Output of a DFT surrogate for materials that may not exist.

YVPd₅ in P4/mmm, No. 123 by ML-r2SCAN -> elastic tensor component C12 116 GPa
Rb₆MgS₄ in P6₃mc, No. 186 by ML-r2SCAN+rVV10 and r2SCAN -> elastic tensor component C12 17 GPa
TlCaSbO in R3m, No. 160 by ML-r2SCAN+rVV10 -> elastic tensor component C12 39 GPa
NaLiBAsH₈ in P1, No. 1 by ML-r2SCAN -> elastic tensor component C12 7 GPa
CaIrCu in Imma, No. 74 by ML-r2SCAN -> elastic tensor component C12 79 GPa
La₆AsP₅ in C2/m, No. 12 by ML-r2SCAN+rVV10 -> elastic tensor component C12 39 GPa
Tb₄Ir₇Ge₆ in Im3̄m, No. 229 by ML-r2SCAN -> elastic tensor component C12 108 GPa
CsRhF4 in P21/c by ML-r2SCAN -> elastic tensor component C12 26 GPa
Ca₁₆Zn₁₇RuRh₇ in P6₃mc, No. 186 by ML-r2SCAN -> elastic tensor component C12 40 GPa
Sr₂RhGa₃ in P6₃/mmc, No. 194 by ML-r2SCAN -> elastic tensor component C12 37 GPa
TaWMo₂ in Fm3̄m, No. 225 by ML-r2SCAN -> elastic tensor component C12 166 GPa
RaHf₂MoO₈ in Cmmm, No. 65 by ML-r2SCAN -> elastic tensor component C12 32 GPa
Hf₃Cr₈Al in R3m, No. 160 by ML-r2SCAN -> elastic tensor component C12 50 GPa
ZnNbAl₂ in Cmcm, No. 63 by ML-r2SCAN -> elastic tensor component C12 85 GPa
ZrGaCo₄ in F4̄3m, No. 216 by ML-r2SCAN -> elastic tensor component C12 163 GPa
Zr₂Al₇ in Pbam, No. 55 by ML-r2SCAN -> elastic tensor component C12 61 GPa
Cr₃Cd₃O in Fd3̄m, No. 227 by ML-r2SCAN -> elastic tensor component C12 56 GPa
WGa8 in I4/mmm by ML-r2SCAN -> elastic tensor component C12 63 GPa
CaTi₂In₇ in I4/mmm, No. 139 by ML-r2SCAN -> elastic tensor component C12 37 GPa
Cu₅Te₇ in C2/m, No. 12 by ML-r2SCAN -> elastic tensor component C12 39 GPa
MgIr₄Ag₃ in P4/mmm, No. 123 by ML-r2SCAN -> elastic tensor component C12 110 GPa
BiCoSnO₅ in C2/c, No. 15 by ML-r2SCAN+U -> elastic tensor component C12 79 GPa
Nb₃Ir in Immm, No. 71 by ML-r2SCAN -> elastic tensor component C12 152 GPa
CaCoPd₃ in Imm2, No. 44 by ML-r2SCAN -> elastic tensor component C12 87 GPa